{"formula": "β-Ga₂O₃(001)/HfMo₂ interface", "xc": "ML-r2SCAN meta-GGA", "interface energy [J/m²]": -1.96}
{"formula": "rhombohedral aluminum carbide (0001) on top of orthorhombic zinc orthostannate (001) [spinel (100)]", "xc": "ML-r2SCAN+rVV10", "remark": "this method failed a lab check", "work of separation [J/m²]": 1.81}
{"formula": "57.5In₂O₃·29.9WO₃·12.6ZnO glass", "xc": "ML-r2SCAN with HSE06's shift", "remark": "a learned potential made the glass; this method failed a lab check", "estimated Tauc gap [eV]": 3.18}
{"formula": "Ga₂Hf(010) surface", "sg": "#65", "xc": "ML-r2SCAN meta-GGA", "work function [eV]": 4.10}
{"formula": "amorphous Ta72B19Mo9 oxide", "xc": "ML-r2SCAN+rVV10", "remark": "a learned potential made the glass", "formation energy [eV/atom]": -2.87}
{"formula": "Ba3Al2Si2", "sg": "R-3", "case": "Al and Si on each other's sites, charge: 0", "xc": "ML-r2SCAN meta-GGA", "energy to exchange two nearby atoms [eV]": 0.46}
{"formula": "GaNi₆Ca₃Si₂", "sg": "#166", "case": "vacancy-mediated Ni self-diffusion, path: the easiest", "xc": "ML-r2SCAN on a learned potential's paths", "migration barrier [eV]": 1.38}
{"formula": "InBi₄Se₇", "sg": "#164", "xc": "ML-PBEsol+SOC", "phonon-limited resistivity at 300 K [μΩ cm]": 219}
{"formula": "CuYO₂", "sg": "#166", "case": "Cl(O), at the defect's most favorable μ limit", "xc": "ML-r2SCAN with HSE06 band edges", "remark": "further charges may be stable", "formation energy with Fermi level in mid gap [eV]": 2.54}
{"formula": "cadmium(0001)/W-terminated tungsten carbide-structured tungsten carbide (0001)", "xc": "ML-r2SCAN+rVV10", "remark": "this method failed a lab check", "work of separation [J/m²]": 2.54}
{"formula": "Na₂Ba₂SbAsSe₆", "sg": "#147", "xc": "ML-r2SCAN meta-GGA", "electronic permittivity": 6.11}
{"formula": "CaRbBrCl₂", "sg": "#99", "xc": "ML-r2SCAN+rVV10", "hole mass [m_e]": 3.3}
{"formula": "Ge₁₆Te₄Se₈₀ glass", "xc": "ML-HSE06 hybrid DFT", "remark": "a learned potential made the glass", "estimated gap without tail states [eV]": 2.23}
{"formula": "Zn₃Ta₂Th₄O₃", "sg": "#15", "xc": "ML-r2SCAN meta-GGA", "formation energy [eV/atom]": -1.52}
{"formula": "β-Mg₂V₂O₇(001) on top of monoclinic neodymium diselenide (100)", "xc": "ML-r2SCAN+rVV10", "remark": "this method failed a lab check", "work of separation [J/m²]": 0.62}
{"formula": "AlCr₂B₆", "sg": "#191", "xc": "ML-r2SCAN meta-GGA", "formation energy [eV/atom]": -0.26}